Properties predicted by machine learning:

Fm-3m CoSi2(111) on R-3c TeO3(11-20), fit 2 was studied in ML-r²SCAN+rVV10 with HSE06 band edges (remark: this method failed a lab check), where its φBp equals 3.4 eV.

trigonal SiTe2(0001)/cubic ZnSe2(100) was studied in ML-r²SCAN+rVV10 with HSE06 band edges (remark: this method failed a lab check), where its φBp equals 0.4 eV.